{"compound": "Zr3RhPt2", "space_group": "Imm2", "method": "ML-r²SCAN", "reflectance R(λ_dip) [%]": 43}